Surrogate-model predictions

Compound & Method & Remark & Interfacial work of separation [J/m^2] \\
\hline
MoB$_{2}$(10-11) (R-3m) deposited on TiO$_{2}$(100) (P4$_{2}$/mnm) & estimated r²SCAN+rVV10 & this method failed a lab check: work of separation & 2.27 \\
NaBr(100) (Fm-3m) deposited on As$_{2}$O$_{5}$(100) (P2$_{1}$2$_{1}$2$_{1}$) & estimated r²SCAN+rVV10 & - & 0.63 \\
TiSi$_{2}$(001) (Fddd) deposited on ScSb(100) (Fm-3m) & estimated r²SCAN+rVV10 & - & 1.72 \\
Ir(111) (Fm-3m) deposited on Pr$_{2}$O$_{3}$(0001) (P-3m1) & estimated r²SCAN+rVV10 & this method failed a lab check: work of separation & 1.85 \\
V$_{8}$N(100) (P4$_{2}$/mnm) deposited on BeTe(100) (F-43m) & estimated r²SCAN+rVV10 & this method failed a lab check: work of separation & 2.62 \\
Hf(10-10) (P6$_{3}$/mmc) deposited on Cu$_{2}$MgSiSe$_{4}$(110) (Pmn2$_{1}$) & estimated r²SCAN+rVV10 & this method failed a lab check: work of separation & 2.29 \\
FePd(001) (P4/mmm) deposited on FeSn(10-10) (P6/mmm) & estimated r²SCAN+rVV10 & - & 3.45 \\
Pna21 BiInO3(010) on Imma Zn2SnO4(100) [spinel (110)] & estimated r²SCAN+rVV10 & - & 1.92 \\
F-43m LiZnN(110) on Pnma LaInO3(100) & estimated r²SCAN+rVV10 & - & 1.4 \\
SrTl(111) (Pm-3m) deposited on LaPd$_{3}$(111) (Pm-3m) & estimated r²SCAN+rVV10 & - & 2.27 \\
P63/mcm Zr5Al3C(10-11) on I4/mcm CuAl2(211) & estimated r²SCAN+rVV10 & - & 3.41 \\
PdHg(111) (P4/mmm) deposited on XeF$_{3}$(11-1) (P2$_{1}$/c) & estimated r²SCAN+rVV10 & this method failed a lab check: work of separation & 2.1 \\
Cu$_{3}$Au(111) coating on C40-structured TaSi$_{2}$(10−11) & estimated r²SCAN+rVV10 & this method has passed no lab check, and failed one on pairs that react & 2.95 \\
Pd$_{4}$S(100) (P-42$_{1}$c) deposited on BiO$_{2}$(100) (C2/c) & estimated r²SCAN+rVV10 & this method failed a lab check: work of separation & 1.71 \\
CuPd(110) coating on orthorhombic perovskite-structured LaInO$_{3}$(100) & estimated r²SCAN+rVV10 & this method failed a lab check: a work of adhesion's change between two substrates & 1.49 \\
Y$_{2}$BiO$_{2}$(101) (I4/mmm) deposited on MgBe$_{2}$N$_{2}$(0001) (P-3m1) & estimated r²SCAN+rVV10 & this method failed a lab check: work of separation & 0.74 \\
CuZn(110) coating on litharge-structured PbO(001) & estimated r²SCAN+rVV10 & this method failed a lab check: a work of adhesion's change between two substrates & 0.53 \\
NiAl(110) (Pm-3m) deposited on Ni$_{3}$Sn$_{4}$(20-1) (C2/m) & estimated r²SCAN+rVV10 & - & 2.43 \\
AuSn$_{4}$(110) (Ccce) deposited on LaP(100) (Fm-3m) & estimated r²SCAN+rVV10 & this method failed a lab check: work of separation & 1.11 \\
Lu(10-11) (P6$_{3}$/mmc) deposited on Ti$_{2}$GaN(0001) (P6$_{3}$/mmc) & estimated r²SCAN+rVV10 & - & 3.38 \\
Zr(0001) coating on rhenium diboride-structured ReB$_{2}$(10−10) & estimated r²SCAN+rVV10 & this method has passed no lab check, and failed one on pairs that react & 5.5 \\
CoSi(110) (P2$_{1}$3) deposited on Zn$_{2}$SnO$_{4}$(100) (Imma) [spinel (110)] & estimated r²SCAN+rVV10 & this method failed a lab check: work of separation & 1.97 \\
SmRh(111) (Pm-3m) deposited on NbSi$_{2}$(0001) (P6$_{2}$22) & estimated r²SCAN+rVV10 & - & 3.82 \\
BaTe$_{3}$(100) (P-42$_{1}$m) deposited on BP(110) (F-43m) & estimated r²SCAN+rVV10 & - & 0.82 \\